Machine-learning estimates:

With ML-r²SCAN+rVV10 with HSE06 band edges, we obtain for Pbcn Mo2C(111) on F-43m GaSb(100) (remark: this method failed a lab check) an electron barrier of 0.5 eV.
With ML-r²SCAN+rVV10 with HSE06 band edges, we obtain for an Al(110) contact to IrF3(11-20) (remark: this method failed a lab check) an electron barrier of 2.0 eV.
With ML-r²SCAN+rVV10 with HSE06 band edges, we obtain for Fm-3m LaMg3(100) on R-3c GaF3(01-12) (remark: this method failed a lab check) an electron barrier of 0.6 eV.
With ML-r²SCAN+rVV10 with HSE06 band edges, we obtain for a Fe3Al(110) contact to InGaSb2(001) [zincblende (100)] (remark: this method failed a lab check) an electron barrier of 0.1 eV.